Estimates for ideal, clean interfaces

Ti3AlN(110) [Pm-3m]/Cu3TaSe4(110) [P-43m] by ML-r2SCAN+rVV10 (remark: this method failed a lab check: work of separation) -> W_sep 2.62 J/m2
Co2FeAl(111) [Fm-3m]/InN(10-10) [P63mc] by ML-r2SCAN+rVV10 (remark: this method failed a lab check: work of separation) -> W_sep 2.57 J/m2
PdSi(011) [Pnma]/Ru(10-10) [P63/mmc] by ML-r2SCAN+rVV10 -> W_sep 3.86 J/m2
P4/mbm V3B2(100) on Pnnm PtGe2(110) by ML-r2SCAN+rVV10 -> W_sep 3.59 J/m2
Nb5Ge3(110) [I4/mcm]/Ti2O(0001) [P-3m1] by ML-r2SCAN+rVV10 -> W_sep 4.53 J/m2
Fm-3m Rh2P(111) on Fm-3m ThO2(111) by ML-r2SCAN+rVV10 (remark: this method failed a lab check: work of separation) -> W_sep 1.32 J/m2
Cu3Sn(100) [Pmmn]/Ti2GaC(0001) [P63/mmc] by ML-r2SCAN+rVV10 -> W_sep 3.74 J/m2
MoTe2(001) [P21/m]/YH2(111) [Fm-3m] by ML-r2SCAN+rVV10 -> W_sep 1.31 J/m2
HoMg(100) [Pm-3m]/VIr3(110) [Pm-3m] by ML-r2SCAN+rVV10 -> W_sep 4.76 J/m2
Zr3O(0001) [R-3c]/BaMg2Sb2(0001) [P-3m1] by ML-r2SCAN+rVV10 (remark: this method failed a lab check: work of separation) -> W_sep 1.72 J/m2
Fm-3m CaO(100) on C2/c BiO2(100) by ML-r2SCAN+rVV10 -> W_sep 0.54 J/m2
AlSb(100) [F-43m]/MoTe2(0001) [P63/mmc] by ML-r2SCAN+rVV10 -> W_sep 0.31 J/m2
Zr5Al3C(10-10) [P63/mcm]/CuS2(100) [Pa-3] by ML-r2SCAN+rVV10 -> W_sep 4.33 J/m2
W2B(001) [I4/mcm]/YN(100) [Fm-3m] by ML-r2SCAN+rVV10 (remark: this method failed a lab check: work of separation) -> W_sep 2.66 J/m2
CoSi2(110) [Fm-3m]/CoSn2(100) [I4/mcm] by ML-r2SCAN+rVV10 -> W_sep 1.75 J/m2
Bi(01-12) [R-3m]/ZnPtF6(12-32) [R-3] by ML-r2SCAN+rVV10 (remark: this method failed a lab check: work of separation) -> W_sep 0.67 J/m2
YB4(110) [P4/mbm]/Rh(111) [Fm-3m] by ML-r2SCAN+rVV10 -> W_sep 4.25 J/m2
BaO(110)/Sr(001) interface by ML-r2SCAN+rVV10 (remark: this method failed a lab check: a work of adhesion's change between two substrates) -> W_sep 0.95 J/m2
ThRh3(110) [Pm-3m]/CdGeAs2(101) [I-42d] by ML-r2SCAN+rVV10 (remark: this method failed a lab check: work of separation) -> W_sep 3.19 J/m2
In4Te3(010) [Pnnm]/ScPdSb(100) [F-43m] by ML-r2SCAN+rVV10 -> W_sep 0.74 J/m2
CsAu(110) [Pm-3m]/BaZnOS(110) [Cmcm] by ML-r2SCAN+rVV10 -> W_sep 0.75 J/m2
TbZn(110) [Pm-3m]/NaBr(110) [Fm-3m] by ML-r2SCAN+rVV10 (remark: this method failed a lab check: work of separation) -> W_sep 0.68 J/m2
Sr3SiO(100) [Pnma]/NaCl(110) [Fm-3m] by ML-r2SCAN+rVV10 -> W_sep 0.41 J/m2
P-6m2 MoC(11-20) on P-6m2 WC(10-10) by ML-r2SCAN+rVV10 -> W_sep 4.86 J/m2